formula; space group; system; functional; defect formation enthalpy ΔH_f [eV]
Sn₂BeN₂; #6; neutral nitrogen monovacancy, N-rich regime; ML-DFT-r2SCAN; 1.9
Ti₂PtNi₇; #83; neutral titanium monovacancy, Ti-rich regime; ML-DFT-r2SCAN; 3.9
Ni3In5; P4/nmm; neutral Ni vacancy, Ni-rich; ML-DFT-r2SCAN; 0.2
Nb2Te2O11; C2/c; neutral O vacancy, O-rich; ML-DFT-HSE06; 1.8
GeO₂; #152; neutral germanium monovacancy, Ge-rich regime; ML-DFT-r2SCAN; 10.6
TiSi2O6; P42/mnm; neutral O vacancy, O-rich; ML-DFT-r2SCAN; 5.5
ordered Sr₀.₂₅Ca₀.₇₅Se; #221; neutral selenium monovacancy, Se-rich regime; ML-r2SCAN+rVV10; 5.2
MgPt₂Ce; #62; neutral platinum monovacancy, Pt-rich regime; ML-DFT-r2SCAN; 2.0